Machine-learning estimates for possibly hypothetical materials:

Compound & Space group & Method & Surface formation energy [J/m2] \\
\hline
Cs$_2$NiZn$_2$Si$_2$H$_{12}$ (0001) surface & R$\bar{3}$m, No. 166 & ML-r2SCAN meta-GGA & 0.1 \\